glassy Ga14Se48Te38; ML-r2SCAN+rVV10 (remark: a learned potential made the glass); energy of formation from the elements -0.1 eV atom⁻¹
glassy 85PbO-8ZrO2-7MgO (mol%); ML-r2SCAN+rVV10 (remark: a learned potential made the glass); energy of formation from the elements -1.6 eV atom⁻¹
amorphous Si25Ti13Se62; ML-r2SCAN+rVV10 (remark: a learned potential made the glass); energy of formation from the elements -0.6 eV atom⁻¹
glassy Si25Ge22Bi28Se25; ML-r2SCAN+rVV10 (remark: a learned potential made the glass); energy of formation from the elements 0.0 eV atom⁻¹
glassy 77.7HfO2-16MgO-6.4B2O3 (mol%); ML-r2SCAN+rVV10 (remark: a learned potential made the glass); energy of formation from the elements -3.5 eV atom⁻¹
glassy Zr64H36 (1.951 g/cm3); ML-r2SCAN+rVV10 (remark: a learned potential made the glass); energy of formation from the elements -0.3 eV atom⁻¹
glassy Si71B29 (2.021 g/cm3); ML-r2SCAN+rVV10 (remark: a learned potential made the glass); energy of formation from the elements 0.4 eV atom⁻¹
melt-quenched amorphous Mo34Cu60P6; ML-DFT-r2SCAN (remark: a learned potential made the glass); energy of formation from the elements 0.2 eV atom⁻¹